Estimates for ideal, clean interfaces

According to ML-predicted r²SCAN+rVV10, L12 trinickel silicide (110)/orthorhombic Pd2B (110) has a work of separation of 3.9 J m-2.
At the ML-predicted r²SCAN+rVV10 level, the V-terminated trivanadium silicide (001)–CuPd (110) interface (remark: this method has passed no lab check, and failed one on pairs that react) shows a work of separation of 3.9 J m-2.
At the ML-predicted r²SCAN+rVV10 level, tetragonal manganese(II) fluoride (100)/hexagonal molybdenum disulfide (0001) shows a work of separation of 0.3 J m-2.
According to ML-predicted r²SCAN+rVV10, cubic ruthenium aluminide (110)/NaCl-type lithium iodide (100) (remark: this method failed a lab check: work of separation) has a work of separation of 0.8 J m-2.
At the ML-predicted r²SCAN+rVV10 level, monoclinic tantalum diantimonide (20-1)/tetragonal BaHfN2 (001) (remark: this method failed a lab check: work of separation) shows a work of separation of 0.9 J m-2.
According to ML-predicted r²SCAN+rVV10, cubic VFeSb (110)/cubic calcium selenide (100) has a work of separation of 0.9 J m-2.
According to ML-predicted r²SCAN+rVV10, tetragonal copper gallium diselenide (110)/rhombohedral TiNb3O6 (10-11) has a work of separation of 1 J m-2.
At the ML-predicted r²SCAN+rVV10 level, fcc copper (111)/rhombohedral RbTmO2 (10-14) (remark: this method failed a lab check: work of separation) shows a work of separation of 0.8 J m-2.
According to ML-predicted r²SCAN+rVV10, tetragonal Nb3Si2 (100)/bct indium (101) has a work of separation of 2.4 J m-2.
At the ML-predicted r²SCAN+rVV10 level, orthorhombic sodium tetrafluoroaluminate (010)/rhombohedral KHoS2 (0001) shows a work of separation of 0.5 J m-2.
At the ML-predicted r²SCAN+rVV10 level, monoclinic Gd3BiO3 (100)/tetragonal Si3Ge (110) [diamond structure (100)] shows a work of separation of 1.4 J m-2.
According to ML-predicted r²SCAN+rVV10, P4/mbm Nb3Si2(111) on Fm-3m BaF2(111) (remark: this method failed a lab check: work of separation) has a work of separation of 0.8 J m-2.